Surrogate-model predictions for known or invented materials (not simulated directly).

With ML-r²SCAN, we obtain for Ga2SnS (I-42d) a maximum longitudinal piezoelectric voltage coefficient of 42 mV m/N.
Calculations on Ag2O3 (Fdd2) with ML-r²SCAN yield a maximum longitudinal piezoelectric voltage coefficient of 33 mV m/N.
Calculations on Ge1 Ra1 S2 (Pm, No. 6) with ML-r²SCAN yield a maximum longitudinal piezoelectric voltage coefficient of 52 mV m/N.
Calculations on Li2 S3 Se1 Sn1 Zn1 (P1, No. 1) with ML-r²SCAN yield a maximum longitudinal piezoelectric voltage coefficient of 72 mV m/N.